Surrogate-model predictions

At the ML-r2SCAN+rVV10 level, cubic La(111) with a hexagonal Co(0001) overlayer shows a work of separation of 3.36 J/m^2. At the ML-r2SCAN+rVV10 level, the C40-structured TaSi2(0001)–TiN(001) interface (remark: this method has passed no lab check, and failed one on pairs that react) shows a work of separation of 2.42 J/m^2. At the ML-r2SCAN+rVV10 level, Pm-3n Nb3Te(110) on P63/mmc K3Bi(0001) (remark: this method failed a lab check: work of separation) shows a work of separation of 0.94 J/m^2. According to ML-r2SCAN+rVV10, antifluorite Rh2P(110) with a TaN(10-10) [P-6m2] overlayer has a work of separation of 1.89 J/m^2.